crystal  space group  system  theory  result
Ti2Pd2In  P42/mnm  (101) surface  ML-RPBE  adsorption energy of H by RPBE -0.53 eV
(100) Y$_2$MgCu$_4$Ga$_3$ surface  P$\bar{4}$m2, No. 115  -  ML-RPBE  adsorption energy of N by RPBE -1.01 eV
(110) RuSb$_3$ surface  Fm$\bar{3}$m, No. 225  -  ML-r2SCAN  adsorption energy of O by r2SCAN 0.77 eV
(100) SbAuTe surface  P2$_1$3, No. 198  -  ML-RPBE  adsorption energy of N by RPBE 1.91 eV
(111) TiZn$_3$ surface  Pm$\bar{3}$m, No. 221  -  ML-RPBE  adsorption energy of CO by RPBE -1.42 eV
(10$\bar{1}$1) In$_2$Ga$_4$O$_9$ surface  P$\bar{3}$c1, No. 165  -  an ML model of the study of adsorption in HSE06 (starting from r2SCAN's structures)  adsorption energy of H by HSE06 -0.45 eV
Mn3As  Fm-3m  (110) surface  an ML model of the study of adsorption in HSE06+D4 (starting from r2SCAN's structures)  adsorption energy of H by HSE06+D4 -0.71 eV
Ag2Ni5  C2/m  (31-1) surface  ML-r2SCAN  adsorption energy of H by r2SCAN -0.55 eV
HgCd3Te4  I-42m  (102) surface  ML-RPBE  adsorption energy of H by RPBE 1.35 eV
(001) Li$_2$Sc$_8$Pt$_3$S$_3$ surface  P4/nmm, No. 129  -  an ML model of the study of adsorption in HSE06 (starting from r2SCAN's structures)  adsorption energy of H by HSE06 -0.17 eV
ZrAl3  P63/mmc  (0001) surface  ML-r2SCAN  adsorption energy of H2O by r2SCAN -0.69 eV
(001) Y$_4$NiPb surface  P4/nbm, No. 125  -  an ML model of the study of adsorption in HSE06+D4 (starting from r2SCAN's structures)  adsorption energy of S by HSE06+D4 -3.88 eV